These calculated values have been blurred a little, so none is exact

approximate HSE06 run on wurtzite GaN (P63mc), Al on Ga's site next to As on N's site finished: association energy (neutral defects, positive if bound) = -0.62 eV
approximate HSE06 run on rutile GeO₂ (P4₂/mnm, tetragonal), F–vacancy complex (F_O–V_O) finished: association energy (E_F at the VBM, positive if bound) = -0.52 eV
approximate HSE06 run on ordered Hf₀.₅Zr₀.₅O₂ (Pc, monoclinic), W–Y complex (W_Hf–Y_Hf), compositionally ordered alloy finished: association energy ((W_Hf–Y_Hf)• formed from W_Hf•• + Y_Hf′, positive if bound) = 0.49 eV
approximate HSE06 run on monoclinic HfO2 (P21/c), La on Hf's site next to interstitial H finished: association energy (E_F at the CBM, positive if bound) = 0.48 eV
approximate HSE06 run on cubic diamond (C), Be–S complex (Be_C–S_C) finished: association energy (E_F at midgap, positive if bound) = 5.8 eV
approximate HSE06 run on zinc-blende CdTe (F4̄3m, cubic), As–As complex (As_Te–As_Te) (remark: a lower state of As_Te–As_Te(-1) may be missing) finished: association energy ((As_Te–As_Te)′ formed from As_Te′ + As_Te×, positive if bound) = -0.21 eV
approximate HSE06 run on β-Ga2O3 (C2/m), Be on Ga's site next to a vacancy of Ga (remark: Be_Ga–v_Ga(+1) can rearrange into a lower defect; a lower state of Be_Ga–v_Ga(+1) may be missing; Be_Ga–v_Ga can rearrange into a lower defect; v_Ga(+2) can rearrange into a lower defect; the host may rearrange around v_Ga(+2); v_Ga can rearrange into a lower defect) finished: association energy (Fermi level at the host's own trapped hole's level, positive if bound) = 0.4 eV
approximate HSE06 run on monoclinic ZrO2 (P21/c), C on O's site next to Ga on Zr's site finished: association energy ((C_O–Ga_Zr)• formed from C_O•• + Ga_Zr′, positive if bound) = 2.39 eV
approximate r2SCAN run on θ-Al₂O₃, Ge–vacancy pair moving on the Al sublattice, -2 charge state finished: E_mig along [0 1 0] = 2.92 eV
approximate HSE06 run on 4H-SiC (P63mc), N on C's site next to S on C's site (remark: at or just beyond a band edge in HSE06) finished: acceptor ionization energy (0/1−) = 3.46 eV
approximate HSE06 run on diamond cubic Si (Fd3̄m, cubic), Sn–Fe complex (Sn_Si–Feᵢ) finished: (1+/0) thermodynamic transition level above the valence band edge = 0.95 eV
approximate HSE06 run on alpha-quartz SiO2 (P3221), Al on Si's site next to interstitial Li finished: association energy ((Al_Si–Liᵢ)× formed from Al_Si′ + Liᵢ•, positive if bound) = 1.35 eV